Ni2AsSe3 (P-3m1)
functional: ML-HSE06 hybrid DFT
predicted band gap with SOC: 0.03 eV

Zr4Ir7Al6 intermetallic (Im-3m)
functional: ML-r2SCAN meta-GGA
second-order elastic constant C44: 108.5 GPa

amorphous SiO2–B2O3–La2O3–P2O5 (83.7 mol% SiO2, 8.7 mol% B2O3, 4.7 mol% La2O3, 2.9 mol% P2O5)
functional: ML-r²SCAN+rVV10
remark: a learned potential made the glass
average bond length d_avg: 1.691 angstrom

ScMn2AsS6 (R3)
functional: ML-r2SCAN meta-GGA
longitudinal wave speed cL: 5.63 km/s

Ca3GaAl4 intermetallic (Pmmn)
functional: ML-r2SCAN meta-GGA
mass density: 2.58 g/cm³

Mo9Ga12In4Ti3Ba4 (P1)
functional: ML-r2SCAN meta-GGA
DOS(EF): 0.454 per eV per atom

ZrPdZn (Cmcm)
functional: ML-r2SCAN meta-GGA
cohesive energy (E_coh): 4.33 eV/atom

Mg5Au4Ca intermetallic (P4/mmm)
functional: ML-r2SCAN meta-GGA
imaginary part of the dielectric constant due to interband transitions at 0.5 eV: 85

strontium rhodium fluoride (SrRhF6) (P-1)
functional: ML-r2SCAN meta-GGA
vibrational free energy at 200 K: 35.4 meV/atom

Cu5BPdPt4 (P-62m)
functional: ML-r2SCAN meta-GGA
mass density: 14.3 g/cm³

LaAu9Ga3 (C2/m)
functional: ML-r2SCAN meta-GGA
R at λ = 650 nm: 71.5 %

MgGa intermetallic (P31m)
functional: ML-r2SCAN meta-GGA
imaginary part of the dielectric constant due to interband transitions at 0.75 eV: 32.9